# Values estimated by a neural network for possibly hypothetical materials (not calculations)

## I-42d CuAlTe2(001) on Cm ScAl3N4(010) [wurtzite (11-20)]
ML-r²SCAN+rVV10 results
remark: this method failed a lab check
work of separation: 0.6 J/m²

## hexagonal BeO(10-10) deposited on cubic BeS(110)
ML-r²SCAN+rVV10 results
remark: this method failed a lab check
work of separation: 0.5 J/m²

## P-4m2 AlInAs2(001) [zincblende (100)] on P-3m1 BaMg2Sb2(0001)
ML-r²SCAN+rVV10 results
remark: this method failed a lab check
work of separation: 1.0 J/m²

## monoclinic As₂Te₃(100) deposited on monoclinic Nb₂O₅(100)
ML-r²SCAN+rVV10 results
remark: this method failed a lab check
work of separation: 0.3 J/m²